Surrogate-model predictions

According to surrogate HSE06, a single In atom replacing Ge as a nearest neighbour of the Be interstitial in germanium has a stabilization energy of the pair in In_Ge(-1) + Be_i(+2) → In_Ge–Be_i(+1) of 0.86 eV.